Predictions of a model fitted to DFT for materials that may not exist

Q: What does ML-r2SCAN shifted to the HSE06 gap give for Ca₄Zr₃O₁₀ (Pbca, #61)?
A: The efficiency of an ideal solar cell 0.5 μm thick by direct absorption is 0 %.